Output of a DFT surrogate for real and hypothetical materials (not simulated directly)

We ran ML-r²SCAN+rVV10 on Au(100)/single-layer PbI2 and found that its Wad (unrelaxed) is 0.44 J/m².

When tetragonal TaO2(100)/monoclinic Ta2O5(100) is calculated with ML-r²SCAN+rVV10 (remark: this method failed a lab check), the W_sep is 2.22 J/m².

When the (110) surface of LaClO3 (Pbcm) (from the bulk band edges) is calculated with ML-HSE06, the ionization potential is 7.21 eV.

When bilayer VCu2S4 is calculated with ML-r²SCAN+rVV10 (remark: this method failed a lab check), the work of separation W_sep is 0.320 J/m².

When a neutral Te monovacancy in orthorhombic CuCdAlTe3 (C2221, orthorhombic) (at the Te-rich extreme) is calculated with ML-r²SCAN+rVV10, the E_f is 2.80 eV.

When the (0001) face of rhombohedral Al2Nb8V5Te24 (R-3m, rhombohedral) is calculated with ML-r²SCAN+rVV10, the E_vac − EF is 4.81 eV.

When YSe on AlGaN2(000-1) is calculated with ML-r²SCAN with HSE06 band edges (remark: this method failed a lab check), the n-type Schottky barrier is 1.44 eV.

When the (001) surface of NiCuGe2 (Immm) is calculated with ML-r²SCAN, the E_vac − EF is 4.57 eV.

We ran ML-r²SCAN with HSE06's shift on amorphous In26S9Te65 (remark: a learned potential made the glass; this method failed a lab check) and found that its predicted Eg (Tauc) is 0.82 eV.

When the (110) face of tetragonal Nb3Pt (P4/mmm, tetragonal) is calculated with ML-r²SCAN, the E_vac − EF is 4.30 eV.

When an O monovacancy in monoclinic Lu2Hf4O11 (C2/c, monoclinic) is calculated with ML-r²SCAN with HSE06 band edges (remark: further charges may be stable), the (1+/0) thermodynamic transition level above the valence band edge is 4.12 eV.

We ran ML-r²SCAN+rVV10 on amorphous 34.4B2O3–25.6P2O5–40TiO2 (mol%) (remark: a learned potential made the glass) and found that its formation energy per atom (E_form) is -2.66 eV per atom.

We ran ML-DD-RSH-CAM on F vacancy in GaHfF7 (Fddd) (remark: further charges may be stable) and found that its (0/1−) thermodynamic transition level above the valence band edge is 9.17 eV.

When triclinic CsNa5ReNi2H19 (P-1, triclinic) is calculated with ML-HSE06, the optical dielectric constant is 3.28.

We ran ML-r²SCAN+rVV10 on P-1 Fe3Al2Si3(001) on Fm-3m PbS(111) (remark: this method failed a lab check) and found that its W_sep is 1.65 J/m².

When the (001) surface of TlKCu2SeS (Pmmn) is calculated with ML-r²SCAN, the ionization potential is 3.24 eV.

When the KNbO3/CaZrO3 interface, strained to BaTiO3 (001) is calculated with an ML model of a dielectric-dependent hybrid with spin–orbit coupling (remark: this method failed a lab check), the VBM of KNbO3 relative to CaZrO3 is 0.49 eV.

When Cu_i diffusion in tetragonal copper gallium oxide (I-42d, tetragonal) (ion charge: 1, path: the easiest) is calculated with ML-r²SCAN on a learned potential's paths, the activation barrier for hopping is 0.01 eV.

We ran ML-r²SCAN on Mg6CoRu (R-3) and found that its heat of formation is 0.07 eV per atom.

When triclinic SrZr9O20 (P1, triclinic) is calculated with ML-r²SCAN, the bulk modulus B0 is 178 GPa.

When orthorhombic MgZn2Be3Te6 (Pna21, orthorhombic) is calculated with ML-r²SCAN+rVV10, the heat of formation is -0.55 eV per atom.

When CdZn2O3 (Immm) is calculated with ML-r²SCAN, the optical dielectric constant is 5.33.

When the YPb2/SiGe(001) interface is calculated with ML-r²SCAN with HSE06 band edges (remark: this method failed a lab check), the n-type Schottky barrier is 0.33 eV.

When the V(110)–Ca-terminated CaSnO3(010) interface is calculated with ML-r²SCAN+rVV10 with HSE06 band edges, the n-type Schottky barrier is -0.06 eV.

We ran ML-r²SCAN+rVV10 with HSE06 band edges on NiSi2(111)/single-layer HfSe2 (remark: this method failed a lab check) and found that its n-type Schottky barrier is 0.28 eV.

When amorphous Sb32Si26Sn12In30 is calculated with ML-r²SCAN+rVV10 (remark: a learned potential made the glass), the Young's modulus E is 47.5 GPa.

We ran ML-r²SCAN+rVV10 on the (01-18) face of rhombohedral Ti4ON3 (R-3m, rhombohedral) and found that its E_vac − EF is 2.68 eV.

When V2Os3O12 (Cmm2) is calculated with ML-r²SCAN, the heat of formation is -1.62 eV per atom.

We ran ML-HSE06 with spin–orbit coupling on the Zn0.0625Mg0.9375S0.5625Se0.4375/InP interface, strained to In0.375Al0.625As (001) (remark: this method failed a lab check) and found that its VBM of Zn0.0625Mg0.9375S0.5625Se0.4375 relative to InP is -1.54 eV.

We ran ML-r²SCAN+rVV10 on orthorhombic Ta3N5(110)/hexagonal Tc(0001) (remark: this method failed a lab check) and found that its W_sep is 2.72 J/m².

When triclinic P5H11KO8Te (P-1, triclinic) is calculated with ML-r²SCAN+rVV10, the hole effective mass mh* is 7.2 m_0.

We ran ML-r²SCAN+rVV10 with HSE06 band edges on a Te monovacancy in triclinic Rb2Sb2Te5 (P-1, triclinic) (in the growth regime where the defect forms most readily) (remark: further charges may be stable) and found that its formation energy (EF = Eg/2) is 0.59 eV.